ML-DFT-PBEsol gives ordered Zr0.5Ti1.5Re3W in P-4m2 an intrinsic resistivity at 300 K of 17.6 μΩ-cm.

ML-DFT-HSE06 gives Ba2SrSb2 in P4/mbm a predicted band gap of 0.44 eV.

ML-r²SCAN+U gives Li3U3VF14 in I-4m2 (remark: without LO-TO splitting) a maximum zone-center phonon frequency (no LO-TO splitting) of 505 1/cm.

ML-DFT-r2SCAN gives MgMn3Sc8O16 (110) in P-4m2 an IP of 4.07 eV.